Output of a DFT surrogate for possibly hypothetical materials (not first-principles results):

According to ML-DFT-PBEsol, the (10-12) surface of Mn4SnC3 in P63/mmc has a workfunction of 4.28 eV.
According to ML-DFT (r2SCAN), the (114) surface of Fe5Co2Ag2Pt3 in I4/mmm has a workfunction of 4.74 eV.